Crystal, Symmetry, Case, Functional, Remark, Result
"GaP/Ga0.6875In0.3125P heterojunction, strained to GaAs (110)", -, -, ML-HSE06 + SOC, this method failed a lab check, valence band offset E_v(GaP) − E_v(In0.3125Ga0.6875P) 0.08 eV
SiGe3 covered by a-Sc0.7La0.3O1.5, -, -, ML-r2SCAN with hybrid band edges, a learned potential made the glass; this method failed a lab check, conduction band offset E_c(Sc0.7La0.3O1.5) − E_c(SiGe3) 2.47 eV
Ga2O3(100) (β-gallia type) covered by NiAl(110), -, -, ML-r2SCAN+rVV10 with HSE06 band edges, -, Schottky barrier to the conduction band 0.29 eV
amorphous Ti79Ca17W4, -, -, ML-DFT-r2SCAN, a learned potential made the glass; the modulus is about 15% above a fully relaxed glass's, E-modulus 58 GPa
Tl3Y2SbO6, C2/m, -, ML-r2SCAN+U, -, modulus of rigidity 31.8 GPa
KZr2N3(10-12) slab, P-3m1, -, ML-DFT-r2SCAN, -, surface energy σ 1.00 J m-2
amorphous S82Mg18, -, -, ML-DFT-r2SCAN, a learned potential made the glass, static k value 6.61
amorphous Se39Ge37Sb24, -, -, ML-r2SCAN+rVV10, a learned potential made the glass, E-modulus 31.5 GPa
Ag3SbSe4(110) slab, I-42m, -, ML-DFT-r2SCAN, -, electron work function 5.65 eV
Ir, Fm-3m, dilute Mn dopant, ML-DFT-r2SCAN, -, solution enthalpy referenced to the pure solute element -0.92 eV
SmSc7Cr8S16, P-1, -, ML-r2SCAN+rVV10, -, modulus of rigidity 51 GPa
RaCa2F6, I4/mmm, "La_Ra center, at the defect's most favorable μ limit", ML-r2SCAN with HSE06 band edges, further charges may be stable, formation energy for E_F in the middle of the band gap -2.60 eV
amorphous WO0.74N1.51, -, -, ML-r2SCAN with HSE06's shift, a learned potential made the glass; this method failed a lab check, estimated Tauc band gap 2.73 eV
Mg3B7O13Cl, F-43c, -, ML-DFT-HSE06, -, estimated band gap E_g 7.95 eV
Co3NiCu8, Immm, -, ML-DFT-r2SCAN, -, intrinsic resistivity at 300 K 4.00 micro-ohm cm
SrMg2(AsO4)2, R-3, -, ML-DFT-r2SCAN, without LO-TO splitting, top zone-centre optical mode 897 cm-1
Ca2HfO4(101) slab, P-42m, -, ML-DFT-r2SCAN, -, ionisation energy 5.03 eV
Lu2SbSe, R-3m, -, ML-r2SCAN+rVV10, without LO-TO splitting, top zone-centre optical mode 180 cm-1
ScCoGe, P-62m, -, ML-DFT-r2SCAN, -, plasma frequency 2.30 eV
Na3AgPu2O6, P1, -, ML-r2SCAN+rVV10, -, electron effective mass 14.4 m0
film of NiF2(110) [P42/mnm] on Y2C(0001) [R-3m], -, -, ML-r2SCAN+rVV10, this method failed a lab check, separation work 3.11 J m-2
P4/mmm FePt(101) on Pm-3m TiIr3(110), -, -, ML-r2SCAN+rVV10, this method failed a lab check, separation work 4.88 J m-2
RbHoZnTe3, P21/m, -, ML-r2SCAN+rVV10, -, r2SCAN-BTE orientationally averaged lattice thermal conductivity at room temperature in the isotopically pure limit 1.04 W m⁻¹ K⁻¹
YbFeO3, Pnma, -, ML-DFT-HSE06, -, optical permittivity ε_opt 4.94
SnGe7, Cmcm, -, ML-r2SCAN+rVV10, -, modulus of rigidity 46.2 GPa
rutile-type ZnF2(100) covered by V(110), -, -, ML-r2SCAN+rVV10, this method failed a lab check, ideal work of separation (W_sep) 2.48 J m-2
UTiBi2W2O14, P2221, -, ML-r2SCAN+U, without LO-TO splitting, top zone-centre optical mode 954 cm-1
Sr3AlSn2, Pnma, "Sn–Sr antisite pair, charge: 0", ML-DFT-r2SCAN, -, energy cost of swapping two nearby atoms 2.94 eV
"SrHfO3/SrSn0.75Hf0.25O3 heterojunction, strained to BaSn0.75Ge0.25O3 (001)", -, -, an ML model of a dielectric-dependent hybrid + SOC, this method failed a lab check, conduction band offset E_c(SrHf0.25Sn0.75O3) − E_c(SrHfO3) -1.20 eV
PbUSe4, Pbcm, -, ML-G0W0 with spin-orbit coupling, -, estimated band gap E_g 1.04 eV
Mn2Te2Se, R-3m, -, ML-DFT-HSE06, -, estimated band gap E_g 0.00 eV
film of V(100) [Im-3m] on Ge4As2Te7(0001) [R-3m], -, -, ML-r2SCAN+rVV10, this method failed a lab check, separation work 2.73 J m-2